{"formula": "SrSm2PtO5", "sg": "P4/mbm", "xc": "ML-r2SCAN meta-GGA", "electron m* (∥ c) [mₑ]": 0.80}
{"formula": "AlMo3Te6", "sg": "Imm2", "xc": "ML-r2SCAN meta-GGA", "electron m* (∥ c) [mₑ]": 1.96}